Q: What does ML-r2SCAN+U+rVV10 give for CdMnInCl5 (C2/c)?
A: The electron effective mass m* is 1.1 m_e.

Q: What does ML-r²SCAN give for Mg₉Ge₂S₈ (R3m)?
A: The electron effective mass m* is 0.4 m_e.